Machine-learning estimates, not calculations

ML-r2SCAN+rVV10 gives a MoB$_2$(10$\bar{1}$1)/PdGe(011) junction a W$_{sep}$ of 2.8 J/m^2. ML-r2SCAN+rVV10 predicts that Im-3m Cr(110) on Pm-3m TiRu(100) has a W$_{sep}$ of 4.7 J/m^2. ML-r2SCAN+rVV10 predicts that a LuS(100)/Sb$_2$Te$_3$(0001) junction (remark: this method failed a lab check: work of separation) has a W$_{sep}$ of 0.9 J/m^2. ML-r2SCAN+rVV10 gives F-43m GaAs(100) on I-42d ZnSnSb2(100) a W$_{sep}$ of 1.5 J/m^2. ML-r2SCAN+rVV10 predicts that R-3m Y2C(0001) on P-3m1 MgO2H2(0001) (remark: this method failed a lab check: work of separation) has a W$_{sep}$ of 0.5 J/m^2. ML-r2SCAN+rVV10 predicts that R-3m Al4C3(0001) on Fm-3m Li2S(111) has a W$_{sep}$ of 0.5 J/m^2. ML-r2SCAN+rVV10 predicts that the interface between Au(001) and TiSi(001) (remark: this method has passed no lab check, and failed one on pairs that react) has a W$_{sep}$ of 2.7 J/m^2. ML-r2SCAN+rVV10 gives a MoGe$_2$(101)/Nb$_6$C$_5$(021) junction a W$_{sep}$ of 2.9 J/m^2. ML-r2SCAN+rVV10 predicts that a ZrGe(010)/Tc(0001) junction has a W$_{sep}$ of 3.6 J/m^2. ML-r2SCAN+rVV10 predicts that a BaZnOS(010)/InAs(100) junction has a W$_{sep}$ of 0.5 J/m^2. ML-r2SCAN+rVV10 gives an IrO$_2$(110)/Ta$_3$Al$_2$C(100) junction a W$_{sep}$ of 4.4 J/m^2. ML-r2SCAN+rVV10 gives a cubic CdSe(110)/SrO(100) junction a W$_{sep}$ of 0.5 J/m^2.